{"formula": "Y3SnGe", "sg": "P63/mmc", "xc": "ML-r2SCAN", "shear modulus μ [GPa]": 40.1}
{"formula": "hexagonal Y₂Al₄Fe₃Pt₃", "sg": "P6₃/mmc, No. 194", "case": "aluminum diffusing interstitially, path: the easiest", "xc": "ML-r2SCAN on a learned potential's paths", "Em [eV]": 0.96}
{"formula": "amorphous Te59Bi23Zr14Hf4 oxide", "xc": "ML-r2SCAN+rVV10", "remark": "a learned potential made the glass", "formation energy E_f [eV atom⁻¹]": -1.63}
{"formula": "monoclinic As₂S₃", "sg": "P2₁/c, No. 14", "case": "As/S site exchange, charge: 0", "xc": "ML-r2SCAN+rVV10", "site-exchange energy for two neighboring atoms [eV]": 1.84}